Estimates, from a fitted model

For each compound: ML-estimated band gap [eV]; ML-estimated formation enthalpy [eV/atom]; ML-estimated thermal conductivity [W m⁻¹ K⁻¹]; ML-estimated linear thermal expansion coefficient [10⁻⁶/K]; ML-estimated volume modulus [GPa]
Eu₀.₀₃LuSc₀.₉₇Fe₂O₆ [P6₃cm, hexagonal]: 1.80, -2.8, 5.7, 8.6, 173
Ca0.8Sr0.2Mg2N2: 3.16, -1.0, 5.6, 11.4, 103
BaMgCd4Te6: 1.88, -0.8, 0.71, 9.0, 34.8
Gd₀.₉₉Y₁.₀₁Se₃: 1.51, -2.1, 1.14, 12.4, 67
P₁₁Al₇O₃₈ [P6₃, hexagonal]: 8.34, -2.9, 5.3, 9.7, 57
CsFe₂As₁.₉₄P₀.₀₆: 0.47, -0.39, 2.45, 20.6, 42.8
Rb6V2WCl2O10: 3.38, -2.3, 1.07, 27.1, 27.2
Zn5Ti2O8F2: 3.49, -2.4, 2.48, 9.5, 134
Rb₀.₈Cs₀.₂In₅S₆: 2.26, -0.8, 0.95, 18.2, 29.2
Na2ZnSnS4: 2.59, -1.0, 1.94, 16.1, 30.1
Eu₂YGaS₅: 1.94, -2.0, 1.36, 11.9, 57
YTe66: 0.38, -0.06, 1.73, 26.6, 19.6
NdLuO₃: 5.43, -3.8, 2.43, 8.7, 159
Fe0.48Ga1.241Al0.219In0.06O3: 2.78, -2.2, 5.6, 7.7, 204
ScAgI₄O₁₂: 3.26, -0.77, 1.00, 21.6, 39.4
Na₃.₆Ag₀.₄IrO₄: 0.94, -1.4, 2.23, 20.4, 57
V₀.₈Pb₀.₂BO₃: 1.98, -2.6, 4.95, 7.8, 157
Ge₀.₁Hg₀.₈Se₀.₉S₀.₂: 1.04, -0.25, 0.477, 10.0, 42.0
Sn₀.₉₄Co₀.₀₆O₂: 3.65, -1.9, 42.6, 4.5, 212
BaAg₂SiSe₄: 1.79, -0.9, 0.469, 14.6, 42.3
Se₃I: 1.64, 0.04, 0.96, 38.1, 12.8
BaNd₂O₇Sc₂ [P4₂/mnm, tetragonal]: 5.02, -3.8, 2.24, 9.2, 143
Gd2CrO6: 2.47, -3.0, 2.84, 9.5, 121
Cd0.9Co0.1O: 2.27, -1.3, 4.01, 11.6, 140
LiH₃S₂O₆: 6.83, -1.3, 1.42, 30.3, 19.9
Li₀.₅Na₀.₅NdAs₂O₇: 4.93, -2.3, 1.76, 10.8, 80
SbP₂N₃S₀.₉₅Se₀.₀₅Cl₁₀: 2.82, -0.50, 0.90, 29.7, 9.7
Pb₃Sb₂O₈: 3.21, -1.4, 1.69, 13.9, 63
FeMn0.63Mg0.07CoO4: 1.31, -1.7, 4.79, 9.8, 174
Ba₂SbInO₆: 3.08, -2.5, 5.9, 9.7, 161
In₀.₅₃Ga₀.₄₇Bi₀.₂As₀.₈: 0.33, -0.25, 3.41, 6.0, 65
Pr₃MoO₆Cl₃: 3.05, -3.0, 1.52, 12.8, 91